These calculated values have been blurred a little, so none is exact

## wurtzite GaN, substitutional C impurity at the N site next to a substitutional Cd impurity at the Ga site
approximate HSE06 results
binding energy of the complex (isolated defects minus complex) for (C$_\text{N}$–Cd$_\text{Ga}$)$^{2+}$ from C$_\text{N}^{1+}$ + Cd$_\text{Ga}^{1+}$: 2.91 eV

## diamond cubic Si (#227), S–vacancy pair
approximate HSE06 results
binding energy of the complex (isolated defects minus complex) for neutral pair from neutral constituents: 3.04 eV

## monoclinic HfO$_{2}$ (#14), substitutional Zr impurity at the Hf site next to the O vacancy
approximate HSE06 results
trap level E$_{t}$ − E$_{v}$ (1+/0): 4.21 eV

## monoclinic O$_{2}$Zr, substitutional N impurity at the O site next to a substitutional Ti impurity at the Zr site
approximate HSE06 results
remark: N_O–Ti_Zr(+7) may not be converged; N_O–Ti_Zr(+5) may not be converged
trap level E$_{t}$ − E$_{v}$ (7+/5+): 0.23 eV

## corundum Al$_{2}$O$_{3}$ (#167), In$_\text{i}$ migration, charge state +1
approximate r2SCAN results
migration energy barrier along the [0 0 1] direction: 1.58 eV

## w-AlN, substitutional Ge impurity at the Al site next to a substitutional Li impurity at the Al site
approximate HSE06 results
binding energy of the complex (isolated defects minus complex) for E$_{F}$ at the CBM: -1.05 eV

## ordered Hf$_{0.5}$Zr$_{0.5}$O$_{2}$ (#7), substitutional Mg impurity at the Hf site next to a substitutional W impurity at the Hf site, alloy with ordered site occupancy
approximate HSE06 results
binding energy of the complex (isolated defects minus complex) for (Mg$_\text{Hf}$–W$_\text{Hf}$)$^{0}$ from Mg$_\text{Hf}^{2-}$ + W$_\text{Hf}^{2+}$: 1.12 eV

## 4H-CSi, substitutional Mg impurity at the Si site next to a substitutional N impurity at the C site
approximate HSE06 results
binding energy of the complex (isolated defects minus complex) for E$_{F}$ at the CBM: 2.18 eV